Surrogate-model predictions

With surrogate HSE06, we obtain for Sc substituting for C beside C at a Si site in 4H-SiC (remark: shallow levels aren't counted) a transition level above valence band (+2/+1) of 0.6 eV.
Calculations on a single Lu atom replacing Hf immediately neighbouring Ca on the Hf sublattice in polar orthorhombic HfO2 with estimated HSE06 yield an energy released by the reaction Ca_Hf(0) + Lu_Hf(-1) → Ca_Hf–Lu_Hf(-1) of 0.33 eV.